A fitted model's guesses for real and hypothetical materials

crystal	functional	remark	result
β-(In<sub>0.25</sub>Ga<sub>0.75</sub>)<sub>2</sub>O<sub>3</sub>/β-(Al<sub>0.125</sub>Ga<sub>0.875</sub>)<sub>2</sub>O<sub>3</sub> grown on β-Al<sub>0.25</sub>In<sub>0.5</sub>Ga<sub>1.25</sub>O<sub>3</sub>(010)	an ML model of a dielectric-dependent hybrid with spin–orbit coupling	this method failed a lab check	valence band step from β-Al<sub>0.25</sub>Ga<sub>1.75</sub>O<sub>3</sub> to β-In<sub>0.5</sub>Ga<sub>1.5</sub>O<sub>3</sub> -0.06 eV
β-Ga2O3/β-AlIn0.25Ga0.75O3 on β-In0.25Ga1.75O3(001)	an ML model of a dielectric-dependent hybrid with spin–orbit coupling	this method failed a lab check	valence band step from β-AlIn<sub>0.25</sub>Ga<sub>0.75</sub>O<sub>3</sub> to β-Ga<sub>2</sub>O<sub>3</sub> 0.17 eV
SrSnO<sub>3</sub>/KTaO<sub>3</sub> grown on LaAl<sub>0.75</sub>Sc<sub>0.25</sub>O<sub>3</sub>(001)	an ML model of a dielectric-dependent hybrid with spin–orbit coupling	this method failed a lab check	valence band step from KTaO<sub>3</sub> to SrSnO<sub>3</sub> -0.35 eV
β-Al0.25In0.25Ga1.5O3/β-Al1.25Ga0.75O3 on β-Al0.5Ga1.5O3(−201)	an ML model of a dielectric-dependent hybrid with spin–orbit coupling	this method failed a lab check	valence band step from β-Al<sub>1.25</sub>Ga<sub>0.75</sub>O<sub>3</sub> to β-Al<sub>0.25</sub>In<sub>0.25</sub>Ga<sub>1.5</sub>O<sub>3</sub> 0.46 eV
Ba<sub>0.5</sub>Pb<sub>0.5</sub>Hf<sub>0.5</sub>Ti<sub>0.5</sub>O<sub>3</sub>/Ba<sub>0.5</sub>Pb<sub>0.5</sub>ZrO<sub>3</sub> grown on Ba<sub>0.5</sub>Sr<sub>0.5</sub>TiO<sub>3</sub>(001)	an ML model of a dielectric-dependent hybrid with spin–orbit coupling	this method failed a lab check	valence band step from Ba<sub>0.5</sub>Pb<sub>0.5</sub>ZrO<sub>3</sub> to Ba<sub>0.5</sub>Pb<sub>0.5</sub>Hf<sub>0.5</sub>Ti<sub>0.5</sub>O<sub>3</sub> -0.04 eV
Sr<sub>0.5</sub>Ca<sub>0.5</sub>SnO<sub>3</sub>/CaHfO<sub>3</sub> grown on PbHfO<sub>3</sub>(001)	an ML model of a dielectric-dependent hybrid with spin–orbit coupling	this method failed a lab check	valence band step from CaHfO<sub>3</sub> to Sr<sub>0.5</sub>Ca<sub>0.5</sub>SnO<sub>3</sub> -0.24 eV
β-(Al<sub>0.75</sub>Ga<sub>0.25</sub>)<sub>2</sub>O<sub>3</sub>/β-Al<sub>1.25</sub>In<sub>0.25</sub>Ga<sub>0.5</sub>O<sub>3</sub> grown on β-Ga<sub>2</sub>O<sub>3</sub>(001)	an ML model of a dielectric-dependent hybrid with spin–orbit coupling	this method failed a lab check	valence band step from β-Al<sub>1.25</sub>In<sub>0.25</sub>Ga<sub>0.5</sub>O<sub>3</sub> to β-Al<sub>1.5</sub>Ga<sub>0.5</sub>O<sub>3</sub> -0.07 eV
β-Al<sub>0.5</sub>In<sub>0.25</sub>Ga<sub>1.25</sub>O<sub>3</sub>/β-(Al<sub>0.375</sub>Ga<sub>0.625</sub>)<sub>2</sub>O<sub>3</sub> grown on β-AlGaO<sub>3</sub>(001)	an ML model of a dielectric-dependent hybrid with spin–orbit coupling	this method failed a lab check	valence band step from β-Al<sub>0.75</sub>Ga<sub>1.25</sub>O<sub>3</sub> to β-Al<sub>0.5</sub>In<sub>0.25</sub>Ga<sub>1.25</sub>O<sub>3</sub> 0.18 eV
Sr<sub>0.5</sub>Ca<sub>0.5</sub>SnO<sub>3</sub>/CaTi<sub>0.75</sub>Ge<sub>0.25</sub>O<sub>3</sub> grown on SrTiO<sub>3</sub>(001)	an ML model of a dielectric-dependent hybrid with spin–orbit coupling	this method failed a lab check	valence band step from CaTi<sub>0.75</sub>Ge<sub>0.25</sub>O<sub>3</sub> to Sr<sub>0.5</sub>Ca<sub>0.5</sub>SnO<sub>3</sub> -0.72 eV
SrSn<sub>0.25</sub>Ti<sub>0.75</sub>O<sub>3</sub>/NaTaO<sub>3</sub> grown on KTaS<sub>3</sub>(001)	an ML model of a dielectric-dependent hybrid with spin–orbit coupling	this method failed a lab check	valence band step from NaTaO<sub>3</sub> to SrSn<sub>0.25</sub>Ti<sub>0.75</sub>O<sub>3</sub> 0.25 eV
β-Ga<sub>2</sub>O<sub>3</sub>/β-(Al<sub>0.75</sub>Ga<sub>0.25</sub>)<sub>2</sub>O<sub>3</sub> grown on β-In<sub>0.25</sub>Ga<sub>1.75</sub>O<sub>3</sub>(001)	an ML model of a dielectric-dependent hybrid with spin–orbit coupling	this method failed a lab check	valence band step from β-Al<sub>1.5</sub>Ga<sub>0.5</sub>O<sub>3</sub> to β-Ga<sub>2</sub>O<sub>3</sub> 0.28 eV
Sr0.5Pb0.5HfO3/PbSn0.5Ti0.5O3 on LaScO3(001)	an ML model of a dielectric-dependent hybrid with spin–orbit coupling	this method failed a lab check	valence band step from PbSn<sub>0.5</sub>Ti<sub>0.5</sub>O<sub>3</sub> to Sr<sub>0.5</sub>Pb<sub>0.5</sub>HfO<sub>3</sub> 0.07 eV
K0.5Na0.5TaO3/Y0.5Bi0.5Al0.25Sc0.75O3 on Sr0.5Ca0.5Zr0.75Ti0.25O3(001)	an ML model of a dielectric-dependent hybrid with spin–orbit coupling	this method failed a lab check	valence band step from Y<sub>0.5</sub>Bi<sub>0.5</sub>Al<sub>0.25</sub>Sc<sub>0.75</sub>O<sub>3</sub> to K<sub>0.5</sub>Na<sub>0.5</sub>TaO<sub>3</sub> -0.96 eV
LaAl<sub>0.5</sub>Sc<sub>0.5</sub>O<sub>3</sub>/CaSnO<sub>3</sub> grown on GdScO<sub>3</sub>(001)	an ML model of a dielectric-dependent hybrid with spin–orbit coupling	this method failed a lab check	valence band step from CaSnO<sub>3</sub> to LaAl<sub>0.5</sub>Sc<sub>0.5</sub>O<sub>3</sub> 0.78 eV
LaGaO<sub>3</sub>/K<sub>0.5</sub>Na<sub>0.5</sub>NbO<sub>3</sub> grown on BaSn<sub>0.5</sub>Ge<sub>0.5</sub>O<sub>3</sub>(001)	an ML model of a dielectric-dependent hybrid with spin–orbit coupling	this method failed a lab check	valence band step from K<sub>0.5</sub>Na<sub>0.5</sub>NbO<sub>3</sub> to LaGaO<sub>3</sub> -0.14 eV
NaTa0.5Nb0.5O3/K0.5Ag0.5TaO3 on PbSn0.5Ti0.5O3(001)	an ML model of a dielectric-dependent hybrid with spin–orbit coupling	this method failed a lab check	valence band step from K<sub>0.5</sub>Ag<sub>0.5</sub>TaO<sub>3</sub> to NaTa<sub>0.5</sub>Nb<sub>0.5</sub>O<sub>3</sub> -0.16 eV
Ba<sub>0.5</sub>Sr<sub>0.5</sub>TiO<sub>3</sub>/YInO<sub>3</sub> grown on BaTiO<sub>3</sub>(001)	an ML model of a dielectric-dependent hybrid with spin–orbit coupling	this method failed a lab check	valence band step from YInO<sub>3</sub> to Ba<sub>0.5</sub>Sr<sub>0.5</sub>TiO<sub>3</sub> 0.26 eV
PbSnO<sub>3</sub>/SrTiO<sub>3</sub> grown on LSAT(001)	an ML model of a dielectric-dependent hybrid with spin–orbit coupling	this method failed a lab check	valence band step from SrTiO<sub>3</sub> to PbSnO<sub>3</sub> 0.43 eV
La<sub>0.5</sub>Bi<sub>0.5</sub>Sc<sub>0.75</sub>In<sub>0.25</sub>O<sub>3</sub>/KTaO<sub>3</sub> grown on K<sub>0.5</sub>Ag<sub>0.5</sub>TaO<sub>3</sub>(001)	an ML model of a dielectric-dependent hybrid with spin–orbit coupling	this method failed a lab check	valence band step from KTaO<sub>3</sub> to La<sub>0.5</sub>Bi<sub>0.5</sub>Sc<sub>0.75</sub>In<sub>0.25</sub>O<sub>3</sub> 0.99 eV
KTa0.75Nb0.25O3/PbTiO3 on SrGeO3(001)	an ML model of a dielectric-dependent hybrid with spin–orbit coupling	this method failed a lab check	valence band step from PbTiO<sub>3</sub> to KTa<sub>0.75</sub>Nb<sub>0.25</sub>O<sub>3</sub> -1.37 eV
KTaO<sub>3</sub>/SrZrO<sub>3</sub> grown on SrTiO<sub>3</sub>(001)	an ML model of a dielectric-dependent hybrid with spin–orbit coupling	this method failed a lab check	valence band step from SrZrO<sub>3</sub> to KTaO<sub>3</sub> 0.14 eV
Ba<sub>0.5</sub>Pb<sub>0.5</sub>TiO<sub>3</sub>/SrSnO<sub>3</sub> grown on BaTiO<sub>3</sub>(001)	an ML model of a dielectric-dependent hybrid with spin–orbit coupling	this method failed a lab check	valence band step from SrSnO<sub>3</sub> to Ba<sub>0.5</sub>Pb<sub>0.5</sub>TiO<sub>3</sub> 1.59 eV
AgTaO3/BiAl0.25Sc0.75O3 on SrTiO3(001)	an ML model of a dielectric-dependent hybrid with spin–orbit coupling	this method failed a lab check	valence band step from BiAl<sub>0.25</sub>Sc<sub>0.75</sub>O<sub>3</sub> to AgTaO<sub>3</sub> -0.26 eV
KNb<sub>0.5</sub>Sb<sub>0.5</sub>O<sub>3</sub>/Ba<sub>0.5</sub>Pb<sub>0.5</sub>ZrO<sub>3</sub> grown on SrTiO<sub>3</sub>(001)	an ML model of a dielectric-dependent hybrid with spin–orbit coupling	this method failed a lab check	valence band step from Ba<sub>0.5</sub>Pb<sub>0.5</sub>ZrO<sub>3</sub> to KNb<sub>0.5</sub>Sb<sub>0.5</sub>O<sub>3</sub> -1.29 eV